Estimated by a model fitted to DFT

According to estimated HSE06, the 1NN complex of a single Ti atom replacing Si with Al substituting for C in 4H-SiC has a binding energy with the Fermi level at mid-gap of 0.35 eV.
According to surrogate HSE06, the Si_As-Y_Ga pair in zinc-blende GaAs has a Fermi-level-dependent binding energy at mid-gap of -0.12 eV.
At the ML-predicted HSE06 level, the N_O-W_Zr complex in baddeleyite (ZrO2) shows a binding energy (positive if they attract) (N_O(+4) + W_Zr(+2) → N_O–W_Zr(+6)) of -1.2 eV.
According to ML-predicted HSE06, As in place of one O atom next to the O vacancy in polar orthorhombic HfO2 [Pca21] has a neutral complex dissociation energy of 2.58 eV.
According to surrogate HSE06, F on N's site next to interstitial N in wurtzite GaN has a binding energy of the -1 complex of 2.24 eV.
At the ML-predicted HSE06 level, the Ni interstitial and Pd on the Si sublattice on neighbouring sites in diamond cubic Si [Fd-3m] shows a binding energy (positive if they attract) (Pd_Si(+1) + Ni_i(0) → Pd_Si–Ni_i(+1)) of 0.41 eV.
According to ML-HSE06, interstitial C as a nearest neighbour of the Be-on-Si substitution in β-Si3N4 has a pair binding energy (Be_Si(0) + C_i(+2) → Be_Si–C_i(+2)) of 3.55 eV.
At the ML-predicted HSE06 level, the I_O substitutional defect and Cu at an interstitial site side by side in θ-Al2O3 shows a binding energy (positive if they attract) (I_O(+1) + Cu_i(+1) → I_O–Cu_i(+2)) of -0.06 eV.
At the ML-estimated HSE06 level, the Be_Ga-Re_Ga complex in monoclinic Ga2O3 shows a binding energy (positive if they attract) (Be_Ga(-1) + Re_Ga(+2) → Be_Ga–Re_Ga(+1)) of 0.96 eV.
At the ML-HSE06 hybrid DFT level, the oxygen vacancy adjacent to vanadium at an interstitial site in wurtzite ZnO shows a pairing energy (neutral pair from neutral constituents, energy cost of separating the pair) of 0.5 eV.
At the ML-estimated HSE06 level, an interstitial N atom adjacent to Ag substituting for Si in α-quartz SiO2 shows an energy released by the reaction Ag_Si(-2) + N_i(0) → Ag_Si–N_i(-2) of 2.63 eV.
At the ML-predicted HSE06 level, a complex of La replacing a Hf atom and a Mn_i interstitial in Hf0.5Zr0.5O2 in hafnia's polar orthorhombic form, with Hf and Zr in alternate (001) planes shows an energy lowering upon pairing, La_Hf(-1) + Mn_i(-2) → La_Hf–Mn_i(-3) of 0.13 eV.